Within ML-r2SCAN, Y9Sc3Zn2SnRh12 (P3m1) is found to have a plasma energy of 2.95 eV.

non-crystalline Ag0.27Ge0.24Sb0.25Te0.24 was studied in ML-r2SCAN+rVV10 (remark: a learned potential made the glass), where its formation energy equals 0.10 eV per atom.

the interface between amorphous Si0.9Lu0.1O1.95 and 4H-SiC was studied in ML-r2SCAN with hybrid band edges (remark: a learned potential made the glass; this method failed a lab check), where its electron injection barrier equals 2.64 eV.

An interstitial H atom (H_i) in strontium tungstate (SrWO4) (I41/a) was studied in ML-HSE06 (remark: further charges may be stable), where its transition level ε(+/0) measured from the VBM equals 4.20 eV.

Y4Mg3ScGa4 (P31m) was studied in ML-r2SCAN, where its formation energy equals -0.51 eV per atom.

P on Si's site in BeCdSi2As4 (I-4) was studied in an ML model of the study of a defect (r2SCAN, against HSE06's band edges) (remark: further charges may be stable), where its mid-gap defect formation energy in the most favourable chemical-potential limit equals 1.15 eV.

Ba2Zn9In3 (C2/c) was studied in ML-r2SCAN, where its predicted bandgap equals 0.00 eV.

Within ML-r2SCAN, the (0001) surface of Rb2Hf6O6N3 (P63/mcm) is found to have a vacuum work function of 2.22 eV.

Within ML-HSE06+SOC, the In0.625Al0.375As0.375P0.625/Ge interface on a (001) InP substrate (remark: this method failed a lab check) is found to have a valence band discontinuity ΔE_v (positive if higher in In0.625Al0.375As0.375P0.625) of -1.03 eV.

Within ML-r2SCAN+D3, amorphous Ge25Sb19Si9Te47 (remark: a learned potential made the glass) is found to have a formation energy of 0.06 eV per atom.

Within ML-r2SCAN+rVV10 with HSE06 band edges, P-3m1 Sc2C (0001) on P4/nmm MoO3 (001) (remark: this method failed a lab check) is found to have a Schottky barrier Φ_n of -0.77 eV.

Within ML-r2SCAN+rVV10, a Cmcm NbB (010)/I-42d CaTiN2 (100) junction (remark: this method failed a lab check) is found to have a work of separation per unit area of 3.01 J/m^2.

CuSc3O5 (P21/m) (temperature: 300) was studied in ML-r2SCAN, where its isotope-pure κ_ph at T = 300 K, averaged over directions (BTE, r2SCAN) equals 7.6 W m⁻¹ K⁻¹.

Within ML-HSE06, the (01-1) surface plane of barium hexafluorotitanate (BaTiF6) (P-1) (from the bulk band edges) is found to have a valence band maximum below the vacuum level of 10.69 eV.

Ba2Y4In4Te11 (I-4) was studied in ML-r2SCAN and r2SCAN+rVV10, where its static relative permittivity equals 29.7.

the GaAsSb (68.75% Sb)/In0.3125Al0.5Ga0.1875As interface on a (001) In0.375Al0.625As substrate was studied in ML-HSE06+SOC (remark: this method failed a lab check), where its valence band discontinuity ΔE_v (positive if higher in GaAs0.3125Sb0.6875) equals 0.92 eV.